Compound  Symmetry  Method  Elastic modulus (E) [GPa]
TiTa₁₁WPt₃N₁₄  Pmmn  ML-r2SCAN  469